A fitted model's guesses for known or invented materials (not calculations):

When CsRb$_{2}$MnO$_{4}$ (I$\bar{4}$2m) is calculated with ML-r2SCAN+U, the hole effective mass is 7 m_0. We ran ML-r²SCAN on Li$_{3}$In(PO$_{4}$)$_{2}$ (Pc) and found that its hole effective mass is 6 m_0. We ran ML-r2SCAN+rVV10 on Cs$_{2}$Mg(SCN)$_{4}$·2H$_{2}$O (C2/c) and found that its hole effective mass is 9 m_0. When CuNbO$_{4}$ (Imma) is calculated with ML-r2SCAN+rVV10, the hole effective mass is 1.9 m_0. We ran ML-r2SCAN+rVV10 on Sr$_{5}$(BF$_{4}$)F$_{9}$ (P2$_{1}$/c) and found that its hole effective mass is 24 m_0. When N$_{26}$H$_{22}$Ag$_{2}$F$_{14}$O$_{4}$S$_{2}$ (P$\bar{1}$) is calculated with ML-r2SCAN+rVV10, the hole effective mass is 8 m_0. When ordered Cd$_{2}$Sn$_{0.5}$Ge$_{1.5}$WN$_{6}$ (P1) is calculated with ML-r²SCAN, the hole effective mass is 2.1 m_0. We ran ML-r²SCAN on NaTaTe$_{2}$ (P6$_{3}$/mmc) and found that its hole effective mass is 0.8 m_0. We ran ML-r²SCAN on Ba$_{2}$InAlO$_{5}$ (Cm) and found that its hole effective mass is 1.6 m_0. When ordered Cs$_{1.5}$Na$_{0.5}$Te (Ibam) is calculated with ML-r2SCAN+rVV10, the hole effective mass is 2.7 m_0. When C10H14Br2Ni (P-1) is calculated with ML-r2SCAN+rVV10, the hole effective mass is 11 m_0. When CsPaWO$_{6}$ (Imma) is calculated with ML-r²SCAN, the hole effective mass is 2.3 m_0. When CaCuPS4 (I-4) is calculated with ML-r2SCAN+rVV10, the hole effective mass is 3.1 m_0. When BaV3InCl3F7 (Pmn21) is calculated with ML-r2SCAN+U+rVV10, the hole effective mass is 25 m_0. We ran ML-r²SCAN on Cs$_{2}$La$_{2}$CeO$_{6}$ (C2/m) and found that its hole effective mass is 3 m_0. When CsMgAsS4 (P21/m) is calculated with ML-r2SCAN+rVV10, the hole effective mass is 1.4 m_0. When C$_{6}$H$_{10}$Cl$_{4}$InBr$_{8}$ (P2$_{1}$/c) is calculated with ML-r2SCAN+rVV10, the hole effective mass is 10 m_0. When K3Ba2MgAg3Se6 (P21/c) is calculated with ML-r2SCAN+rVV10, the hole effective mass is 1.1 m_0. We ran ML-r2SCAN+rVV10 on C$_{18}$Li$_{16}$N$_{14}$O$_{2}$Hg (P$\bar{1}$) and found that its hole effective mass is 7 m_0. We ran ML-r2SCAN+U on KBaTiNbO$_{6}$ (R3m) and found that its hole effective mass is 2.4 m_0. When Y2(SeO4)3 (R-3) is calculated with ML-r2SCAN+U, the hole effective mass is 21 m_0. We ran ML-r²SCAN on CsGe3ON3 (P21/c) and found that its hole effective mass is 2.1 m_0. We ran ML-r2SCAN+rVV10 on FeH$_{4}$Tl$_{6}$O$_{3}$ (P$\bar{1}$) and found that its hole effective mass is 3.2 m_0. When NaCeAgSe$_{3}$ (P2$_{1}$/m) is calculated with ML-r2SCAN+rVV10, the hole effective mass is 2.1 m_0. When Rb$_{2}$YPuTe$_{4}$ (Imm2) is calculated with ML-r2SCAN+rVV10, the hole effective mass is 1.0 m_0. We ran ML-r2SCAN+rVV10, averaged at 300 K on CaZrGe2O7 (C2) and found that its average hole effective mass is 3.1 m_0. We ran ML-r²SCAN on LiGeBO$_{4}$ (I$\bar{4}$) and found that its hole effective mass is 5 m_0. When Si$_{6}$As$_{8}$Se$_{3}$ (P31m) is calculated with ML-r2SCAN+D4, without spin-orbit coupling, averaged at 300 K, over all directions, the average hole effective mass is 0.6 m_0. When AgHgNbO$_{4}$ (Fdd2) is calculated with ML-r²SCAN, the hole effective mass is 3 m_0. We ran ML-r²SCAN on InZr$_{3}$F$_{15}$ (R$\bar{3}$c) and found that its hole effective mass is 14 m_0. When Cs3SbO4 (Pmmn) is calculated with ML-r²SCAN, the hole effective mass is 7 m_0. We ran ML-r²SCAN on Li$_{2}$Yb$_{2}$BeF$_{10}$ (P3m1) and found that its hole effective mass is 28 m_0.